Formula; Space group; Theory; Elastic constant (C33) [GPa]
LaPd2(SNi4)4; C2/m; ML-DFT (r2SCAN); 245
AlGeSbO6; P42nm; ML-DFT (r2SCAN); 513